Approximate values from a learned model for materials that may not exist (not simulated directly).

At the ML-r2SCAN+rVV10 level, a-Zr-O-N (N/(N+O) = 0.28) (remark: a learned potential made the glass) shows a dens. of 5.58 g cm⁻³.

According to ML-r2SCAN with HSE06's shift, a-SiLaMgOx (Si:La:Mg = 50:41:9) (remark: a learned potential made the glass; this method failed a lab check) has a predicted Tauc gap of 6.34 eV.

According to ML-HSE06 + spin-orbit coupling, the In0.3125Ga0.6875As0.625P0.375/Al0.1875Ga0.8125P heterojunction, pseudomorphic on InAs(001) (remark: this method failed a lab check) has a valence band offset (In0.3125Ga0.6875As0.625P0.375 relative to Al0.1875Ga0.8125P) of 0.11 eV.

At the ML-r2SCAN with HSE06 band edges level, P on Al's site in GaAl2P3 in Cc (in the growth that favours it most) (remark: further charges may be stable) shows an energy of defect formation with the Fermi level at the gap centre of 1.67 eV.

At the ML-r2SCAN+rVV10 with HSE06 band edges level, cubic CsF(100) deposited on tetragonal InGaP2(100) [zincblende (110)] shows a valence band offset (CsF relative to InGaP2) of -3.45 eV.

According to ML-DFT (r2SCAN), Ni4Zr2HfSb4 in I-42m has a r2SCAN electronic dielectric constant of 17.7.

At the ML-DFT (r2SCAN) level, ZnSc on amorphous HfO2 (remark: a learned potential made the glass) shows an unrelaxed W_sep of 3.50 J/m2.

According to ML-DFT (r2SCAN), Zn3LaCl9 in P1 has a bulk modulus K of 11.2 GPa.

At the ML-r2SCAN with HSE06 band edges level, Sn at the H position in C3H9N9O2 in P21 (remark: further charges may be stable) shows a charge-state transition level (-1/0) referenced to the VBM of 2.94 eV.

According to ML-DFT (r2SCAN), NaN2O(121) in P-1 has an E_vac − E_VBM of 5.56 eV.

According to ML-DFT (r2SCAN), Mo2Si in P-31m has a predicted VBM–CBM gap of 0.00 eV.

At the ML-DFT (r2SCAN) level, a neutral O vacancy in CaSb2O6 in P-31m (O-rich) shows an E_f of 4.06 eV.

According to ML-r2SCAN+U, VTiTlO5 in Pm has a hole effective mass mh* of 2.27 m₀.

At the ML-r2SCAN+U level, RuFeO4 in P2/c (remark: without LO-TO splitting) shows an ω_max(Γ) of 732 cm⁻¹.

According to ML-r2SCAN+rVV10, the 1T-TaSe2/1L-arsenene contact has an unrelaxed work of adhesion of 0.28 J/m2.

According to ML-r2SCAN and r2SCAN+rVV10, TlTbS2 in R-3m has a static dielectric constant ε0 of 21.9.

According to an ML model of a dielectric-dependent hybrid + spin-orbit coupling, the LaGaO3/CaSn0.5Ge0.5O3 heterojunction, pseudomorphic on GdScO3(001) (remark: this method failed a lab check) has a valence band offset (LaGaO3 relative to CaSn0.5Ge0.5O3) of 0.48 eV.

According to ML-DFT (r2SCAN), Rb2S3(011) in Pnma has a surface energy per unit area of 0.20 J/m2.

According to ML-HSE06 + spin-orbit coupling, the In0.0625Al0.9375P/ZnS0.5Se0.375Te0.125 heterojunction, pseudomorphic on GaP(001) (remark: this method failed a lab check) has a valence band offset (In0.0625Al0.9375P relative to ZnS0.5Se0.375Te0.125) of -0.21 eV.

According to ML-r2SCAN+rVV10 with HSE06 band edges, the orthorhombic TaNi3(100)/hexagonal BaAgSb(0001) contact (remark: this method failed a lab check) has a Schottky barrier height for electrons of 0.77 eV.

According to ML-hybrid DFT (HSE06), UCaO4 in R-3m has an electronic dielectric constant of 4.87.

At the ML-DFT (r2SCAN) level, CdZn9Si4Ge4Sb3P15 in P21/m shows a r2SCAN electronic dielectric constant of 12.2.

According to ML-r2SCAN with HSE06 band edges, Cu at the La position in LaBiO3 in Pna21 (at the allowed chemical potentials that minimize its formation energy) (remark: further charges may be stable) has an energy of defect formation with the Fermi level at the gap centre of 0.52 eV.

At the ML-DFT (r2SCAN) level, BePtTa in Pnma shows an average linear thermal expansion coefficient at 300 K of 7.2 ppm/°C.

According to ML-DFT (r2SCAN), Au6Fe2CrU3 in P63/mmc has a predicted VBM–CBM gap of 0.00 eV.

At the ML-r2SCAN+rVV10 level, B1 NaI(100) deposited on defect chalcopyrite ZnIn2Te4(100) (remark: this method failed a lab check) shows an ideal work of separation of 0.14 J/m2.

According to ML-DFT (r2SCAN), Co2Eu5Te in I4/mcm has a predicted VBM–CBM gap of 0.00 eV.

At the ML-DFT (LDA) level, ZnBe2Y2SrSi3(112) in Cmcm shows an E_vac − EF of 3.84 eV.

According to ML-DFT (r2SCAN), Tm2PbS4 in Pnma has a bulk modulus K of 67 GPa.

According to ML-DFT (r2SCAN), Li2K4Ge2O7 in P21 has a hole effective mass mh* of 15.4 m₀.

At the ML-hybrid DFT (HSE06) level, C at the P position in ordered GaAs0.5P0.5 in P-4m2 (remark: further charges may be stable) shows a charge-state transition level (-1/0) referenced to the VBM of 0.02 eV.

According to ML-r2SCAN+rVV10 with HSE06 band edges, the hexagonal La(0001)/C-type Dy2O3(110) contact (remark: this method failed a lab check; 4f levels left out) has a Schottky barrier height for electrons of 0.94 eV.